Surrogate-model predictions for real and hypothetical materials (not first-principles results):

## a-Al2O3–Hf3Ta interface
ML-r²SCAN results
remark: a learned potential made the glass
unrelaxed Wad: 3.98 J/m^2

## a-HfO2–crystalline Ru3Ir interface
ML-r²SCAN results
remark: a learned potential made the glass
unrelaxed Wad: 1.55 J/m^2